ML estimates for materials that may not exist (not simulated directly).

Calculations on the (0001) surface of Ce3SbN (R-3) with ML-r2SCAN yield a work function of 3.1 eV.
Calculations on amorphous La–Mg–O–N (29.5 at.% La, 15.2 at.% Mg, 47 at.% O and 8.3 at.% N) with ML-r2SCAN with HSE06's shift (remark: a learned potential made the glass; this method failed a lab check) yield an estimated Tauc gap of 3.2 eV.
Calculations on GaAs0.25Sb0.75/AlSb on InAs(001) with ML-HSE06 with spin–orbit coupling (remark: this method failed a lab check) yield a hole barrier from the first layer into the second of 0.4 eV.
With ML-r2SCAN, we obtain for orthorhombic Ni4 Pu2 Ra1 S4 Te6 (Cmme, no. 67) an energy of formation of -0.9 eV per atom.
Calculations on cubic ordered Zr₀.₂₅Ti₀.₇₅C (Pm3̄m, no. 221) with ML-r2SCAN+rVV10 yield an estimated band gap of 0.0 eV.
Calculations on the triclinic C₈H₁₀N₄O₂(111) surface (P1̄, no. 2) with ML-r2SCAN+rVV10 yield a surface energy of 0.2 J/m².
Calculations on the Os(101̄0) (P6₃/mmc)/NaBr(100) (Fm3̄m) interface with ML-r2SCAN+rVV10 with HSE06 band edges (remark: this method failed a lab check) yield an electron barrier of 2.0 eV.
Calculations on orthorhombic Cd2 Nb2 S7 (Ima2, no. 46) with ML-r2SCAN yield a hole mass of 1.4 m_e.
Calculations on PdBi₂/GaTe monolayer with ML-r2SCAN+rVV10 yield a unrelaxed work of separation of 0.3 J/m².
With ML-r2SCAN+D4, we obtain for the (001) surface of Ti2TaP (Cmcm) a work function of 3.9 eV.
With ML-r2SCAN, we obtain for the monoclinic Pr1 Rb2 S4 Sb1(201̄) surface (C2, no. 5) a surface energy of 0.3 J/m².
Calculations on orthorhombic Ho1 Ir5 Ni2 (Immm, no. 71) with ML-r2SCAN yield a plasma frequency of 4.2 eV.
With ML-r2SCAN, we obtain for monoclinic Au5 Pd7 (C2/m, no. 12) an estimated band gap of 0.0 eV.
With ML-HSE06, we obtain for monoclinic Al1 As3 Ge2 (C2/m, no. 12) an electronic permittivity of 10.
With ML-r2SCAN, we obtain for a neutral Mg vacancy in MgGa2GeO6 (R3) (Mg-rich) a defect formation energy of 9.6 eV.
Calculations on bilayer InCl3 with ML-r2SCAN+rVV10 (remark: this method failed a lab check) yield a work of separation of 0.17 J/m².
Calculations on the trigonal Mg1 Pd2 Si2(112̄0) surface (P3̄m1, no. 164) with ML-r2SCAN yield a surface energy of 1.0 J/m².
Calculations on Fm-3m Al(111) on Pnnm Zr2Se(010), fit 2 with ML-r2SCAN+rVV10 (remark: this method failed a lab check) yield a work of separation of 2.4 J/m².
With ML-RPBE, we obtain for the (001) surface of CsSrNp2O7 (P4/mmm) an adsorption energy of S by RPBE of 1.0 eV.
Calculations on trigonal As2 Mg1 O6 Ti1 (P3m1, no. 156) with ML-r2SCAN+U yield a hole mass of 2.6 m_e.
Calculations on amorphous Hf–Te–O (23 at.% Hf, 10.3 at.% Te and 66.7 at.% O) with ML-r2SCAN+rVV10 (remark: a learned potential made the glass) yield a Young's modulus of 98 GPa.
With ML-r2SCAN+rVV10, we obtain for the triclinic Cl3 H12 N2 O12 Sb1(001) surface (P1̄, no. 2) (from the bulk band edges) an ionization potential of 7.4 eV.
With ML-HSE06, we obtain for chlorine incorporated on the sulfur sublattice (Cl(S)) in rhombohedral Er1 Na1 S2 (R3̄m, no. 166) (remark: further charges may be stable; 4f levels left out) a transition level above valence band (+1/0) of 3.2 eV.
Calculations on rhombohedral La1 O3 Y1 (R3̄c, no. 167) with ML-r2SCAN yield a hole mass of 1.4 m_e.
With ML-r2SCAN+U, we obtain for triclinic Fe3 Li4 Mn3 O16 Sb2 (P1, no. 1) an energy of formation of -1.9 eV per atom.
With ML-r2SCAN+rVV10, we obtain for triclinic C₂₀H₃₂CoN₁₀O₈ (P1̄, no. 2) an estimated band gap of 1.7 eV.
Calculations on monoclinic B2 Ba1 O8 (Cc, no. 9) with ML-HSE06 yield an estimated band gap of 5.1 eV.
With ML-HSE06, we obtain for nitrogen incorporated on the oxygen sublattice (N(O)) in monoclinic Mo1 Na4 O8 Te1 (C2/m, no. 12) (remark: further charges may be stable) a transition level above valence band (0/-1) of 2.2 eV.
Calculations on rhombohedral Li1 Se2 Tm1 (R3̄m, no. 166) with ML-HSE06 yield an electronic permittivity of 5.8.
With ML-HSE06 with spin–orbit coupling, we obtain for Zn0.1875Cd0.8125Se/In0.625Ga0.375As on GaSb(001) (remark: this method failed a lab check) a hole barrier from the first layer into the second of -0.9 eV.
With ML-r2SCAN+rVV10 with HSE06 band edges, we obtain for Pbca ZnSb(010) on P-4m2 Ga2AsP(100) [zincblende (110)] a valence offset (film less substrate) of 0.4 eV.
Calculations on GaAs0.4375P0.5625/AlP on Al0.9375Ga0.0625P(110) with ML-HSE06 with spin–orbit coupling (remark: this method failed a lab check) yield a hole barrier from the first layer into the second of 1.0 eV.